Estimated by a model fitted to DFT

estimated HSE06 predicts that the C<sub>O</sub>-N<sub>O</sub> complex in magnesia (MgO) has a binding energy (positive if they attract) (C_O(+1) + N_O(0) → C_O–N_O(+1)) of 2.76 eV.
ML-estimated HSE06 predicts that the Ge<sub>Al</sub>-Li<sub>i</sub> complex in θ-aluminium oxide (remark: shallow levels aren't counted) has a transition level above valence band (+2/0) of 4.41 eV.
surrogate HSE06 predicts that the As<sub>La</sub>-Sb<sub>La</sub> complex in hexagonal lanthanum(III) oxide (space group P-3m1, #164) has a binding energy (positive if they attract) (As_La(0) + Sb_La(+2) → As_La–Sb_La(+2)) of 0.59 eV.
surrogate HSE06 gives the Cd<sub>Al</sub>-Mn<sub>i</sub> complex in aluminium nitride (AlN) (remark: shallow levels aren't counted) a transition level above valence band (+3/+2) of 0.55 eV.
ML-estimated HSE06 gives a vacancy of Ge next to interstitial C in diamond-cubic Ge (space group Fd-3m) (remark: shallow levels aren't counted) a transition level above valence band (-1/-2) of 0.52 eV.
ML-HSE06 gives Ge on Y's site next to Ta on Y's site in cubic Y2O3 (space group Ia-3) (remark: shallow levels aren't counted) a transition level above valence band (-2/-3) of 5.36 eV.
ML-predicted HSE06 predicts that the C<sub>O</sub>-Re<sub>Sc</sub> complex in C-type scandium(III) oxide (remark: shallow levels aren't counted) has a transition level below conduction band (-1/-2) of 0.69 eV.
ML-estimated HSE06 predicts that the Pd<sub>Si</sub>-Cl<sub>i</sub> complex in elemental silicon (Si) has a binding energy (positive if they attract) (Fermi level at mid-gap) of 0.98 eV.
ML-estimated HSE06 predicts that the Ba<sub>Zn</sub>-Ta<sub>Zn</sub> complex in monoclinic indium gallium zinc oxide (InGaZnO<sub>4</sub>) (space group P2/m, #10) (ordered alloy) has a binding energy (positive if they attract) (Ba_Zn(0) + Ta_Zn(+1) → Ba_Zn–Ta_Zn(+1)) of 0.14 eV.
ML-predicted HSE06 gives the W<sub>B</sub>-O<sub>i</sub> complex in cubic boron nitride (BN) (space group F-43m, #216) (remark: shallow levels aren't counted) a transition level above valence band (+3/+2) of 1.05 eV.
ML-estimated HSE06 gives the B<sub>Ge</sub>-Fe<sub>Ge</sub> complex in zinc-blende Si<sub>0.5</sub>Ge<sub>0.5</sub> (ordered alloy) (remark: shallow levels aren't counted) a transition level above valence band (0/-1) of 0.43 eV.
ML-estimated HSE06 predicts that the Mg<sub>Sn</sub>-Na<sub>Sn</sub> complex in rutile stannic oxide (space group P4<sub>2</sub>/mnm, #136) has a binding energy (positive if they attract) (Fermi level at mid-gap) of 0.93 eV.
ML-predicted HSE06 gives the Re<sub>C</sub>-C<sub>i</sub> complex in cubic carbon (C) (space group Fd-3m, #227) a binding energy (positive if they attract) (Fermi level at the conduction band's bottom) of 5.93 eV.
surrogate HSE06 predicts that In on Hf's site next to P on Hf's site in HfZrO4 (space group Pc) (an ordered alloy) has a binding energy (positive if they attract) (In_Hf(0) + P_Hf(+1) → In_Hf–P_Hf(+1)) of 0.44 eV.
ML-predicted HSE06 gives the Be<sub>In</sub>-Ca<sub>In</sub> complex in bixbyite indium sesquioxide (space group Ia-3, #206) (remark: shallow levels aren't counted) a transition level below conduction band (-1/-2) of 0.82 eV.
surrogate HSE06 predicts that the Fe<sub>Ga</sub>-Hf<sub>Ga</sub> complex in gallium(III) nitride (GaN) has a binding energy (positive if they attract) (Fermi level at the conduction band's bottom) of 0.7 eV.
estimated HSE06 predicts that the W<sub>Al</sub>-H<sub>i</sub> complex in aluminium arsenide (AlAs) has a binding energy (positive if they attract) (Fermi level at the valence band's top) of -0.23 eV.
estimated HSE06 predicts that the H<sub>i</sub>-Na<sub>i</sub> complex in monoclinic hafnium dioxide has a binding energy (positive if they attract) (Fermi level at the host's own trapped hole's level) of -0.09 eV.
ML-HSE06 predicts that Cu on Hf's site next to Zn on Hf's site in HfSiO4 (space group I41/amd) has a binding energy (positive if they attract) (Cu_Hf(-3) + Zn_Hf(-2) → Cu_Hf–Zn_Hf(-5)) of -1.53 eV.
ML-HSE06 predicts that the Be<sub>Ga</sub>-Ti<sub>Ga</sub> complex in gallium(III) arsenide (GaAs) has a binding energy (positive if they attract) (Be_Ga(-1) + Ti_Ga(0) → Be_Ga–Ti_Ga(-1)) of 0.02 eV.
surrogate HSE06 gives Te on C's site next to a vacancy of Si in 4H-SiC (space group P63mc) (remark: shallow levels aren't counted) a transition level above valence band (+1/0) of 1.41 eV.
surrogate HSE06 predicts that the Ag<sub>Zn</sub>-Hf<sub>Zn</sub> complex in zinc(II) oxide (ZnO) has a binding energy (positive if they attract) (Fermi level at the conduction band's bottom) of 1.06 eV.
ML-estimated HSE06 gives the Se–vacancy pair moving on the O sublattice in monoclinic gallia (Ga<sub>2</sub>O<sub>3</sub>) (space group C2/m, #12) (β-phase, q=+2) a migration barrier of 2.47 eV.
estimated r²SCAN gives Ba<sub>i</sub> diffusion in cubic zinc(II) sulfide (ZnS) (space group F-43m, #216) (zinc-blende, q=+2) a migration barrier of 1.01 eV.